Values estimated by a neural network for materials that may not exist:

With ML-r2SCAN with HSE06 band edges, we obtain for H$_{\mathrm{i}}$ in monoclinic Cu$_{2}$In$_{2}$SeS$_{3}$ in #5 (in the growth that favours it most) (remark: further charges may be stable) a formation energy ΔE$_{f}$ with the Fermi level at the center of the bandgap of 1.4 eV.
Calculations on Ni$_{\mathrm{Sr}}$ in tetragonal strontium titanate (SrTiO$_{3}$) in #140 with an ML model of the study of a defect (r2SCAN, against HSE06's band edges) (remark: further charges may be stable) yield a defect formation energy for a midgap Fermi level, minimized over the allowed atomic chemical potentials of 1.9 eV.
Calculations on H$_{\mathrm{i}}$ in tetragonal Al$_{2}$AsP in #115 with an ML model of the study of a defect (r2SCAN, against HSE06's band edges) (remark: further charges may be stable) yield a defect formation energy for a midgap Fermi level, minimized over the allowed atomic chemical potentials of 1.9 eV.
Calculations on Zn on Ti's site in TiO2 in Pbca with an ML model of the study of a defect (r2SCAN, against HSE06's band edges) (remark: further charges may be stable) yield a defect formation energy for a midgap Fermi level, minimized over the allowed atomic chemical potentials of 1.4 eV.
With ML-r2SCAN+rVV10 with HSE06 band edges, we obtain for S vacancy in CaBi2S4 in Cmcm (in the growth that favours it most) (remark: further charges may be stable) a formation energy ΔE$_{f}$ with the Fermi level at the center of the bandgap of 0.5 eV.
With ML-r2SCAN with HSE06 band edges, we obtain for Li$_{\mathrm{Ca}}$ in rhombohedral CaIn$_{2}$ZrO$_{6}$ in #146 (in the growth that favours it most) (remark: further charges may be stable) a formation energy ΔE$_{f}$ with the Fermi level at the center of the bandgap of 0.6 eV.
Calculations on Zn on P's site in Ba2ZnP2 in Ibam (in the growth that favours it most) with ML-r2SCAN+rVV10 with HSE06 band edges (remark: further charges may be stable) yield a formation energy ΔE$_{f}$ with the Fermi level at the center of the bandgap of 1.5 eV.
Calculations on As on P's site in InP in F-43m (in the growth that favours it most) with ML-r2SCAN+rVV10 with HSE06 band edges (remark: further charges may be stable) yield a formation energy ΔE$_{f}$ with the Fermi level at the center of the bandgap of 0.0 eV.
With an ML model of the study of a defect (r2SCAN, against HSE06's band edges), we obtain for I on S's site in Mg3In2S6 in C2/m (remark: further charges may be stable) a defect formation energy for a midgap Fermi level, minimized over the allowed atomic chemical potentials of 0.9 eV.
Calculations on F$_{\mathrm{O}}$ in triclinic Sr$_{2}$TiSnSi$_{2}$O$_{10}$ in #2 (in the growth that favours it most) with ML-r2SCAN with HSE06 band edges (remark: further charges may be stable) yield a formation energy ΔE$_{f}$ with the Fermi level at the center of the bandgap of -0.2 eV.
With ML-r2SCAN+rVV10 with HSE06 band edges, we obtain for N$_{\mathrm{O}}$ in alphaII-vanadyl phosphate (in the growth that favours it most) (remark: further charges may be stable) a formation energy ΔE$_{f}$ with the Fermi level at the center of the bandgap of 3.8 eV.
With ML-r2SCAN with HSE06 band edges, we obtain for H$_{\mathrm{O}}$ in orthorhombic Ba$_{3}$Ti$_{2}$O$_{7}$ in #42 (in the growth that favours it most) (remark: further charges may be stable) a formation energy ΔE$_{f}$ with the Fermi level at the center of the bandgap of -0.7 eV.
Calculations on P on Se's site in Na2BiInSe4 in I-43d (in the growth that favours it most) with ML-r2SCAN+rVV10 with HSE06 band edges (remark: further charges may be stable) yield a formation energy ΔE$_{f}$ with the Fermi level at the center of the bandgap of 1.1 eV.
Calculations on Zr$_{\mathrm{i}}$ in monoclinic Zr$_{3}$Pb$_{2}$Se$_{8}$ in #12 (in the growth that favours it most) with ML-r2SCAN+rVV10 with HSE06 band edges (remark: further charges may be stable) yield a formation energy ΔE$_{f}$ with the Fermi level at the center of the bandgap of -0.7 eV.
With ML-r2SCAN+rVV10 with HSE06 band edges, we obtain for Pb$_{\mathrm{S}}$ in orthorhombic SrLaAgSe$_{2}$S in #63 (in the growth that favours it most) (remark: further charges may be stable) a formation energy ΔE$_{f}$ with the Fermi level at the center of the bandgap of 3.3 eV.
Calculations on interstitial H in Y3InO6 in R-3 with an ML model of the study of a defect (r2SCAN, against HSE06's band edges) (remark: further charges may be stable) yield a defect formation energy for a midgap Fermi level, minimized over the allowed atomic chemical potentials of 0.9 eV.